Within ML-DFT (r2SCAN), the a-Al2O3/crystalline Hf3NbN4 interface, with 7 interfacial O atoms per nm² (remark: a learned potential made the glass) is found to have a unrelaxed work of separation of 4.44 J/m².
the a-HfSiO4/Ir3W interface was studied in ML-DFT (r2SCAN) (remark: a learned potential made the glass), where its unrelaxed work of separation equals 1.12 J/m².